1. tetragonal TlY7 in I4/mmm, (001) facet: an ML model of the study of adsorption in HSE06+D4 (starting from r2SCAN's structures) adsorption energy of S by HSE06+D4 -3.88 eV
2. tetragonal Fe5GeSi in P4/mmm, (113) facet: an ML model of the study of adsorption in HSE06+D4 (starting from r2SCAN's structures) adsorption energy of F by HSE06+D4 -1.16 eV
3. trigonal I4O2Zr9 in P-3c1, (01-12) facet: ML-r²SCAN adsorption energy of CO by r2SCAN -2.47 eV
4. monoclinic O6Sr2TaZn in P21/c, (100) facet: ML-RPBE adsorption energy of CO by RPBE -0.91 eV